Estimates for ideal, clean interfaces

| Crystal | Functional | Separation work [J m⁻²] |
|---|---|---|
| film of LaAsTe(100) [Pnma] on KBrO3(11-20) [R3m] | ML-predicted r2SCAN+rVV10 | 0.7 |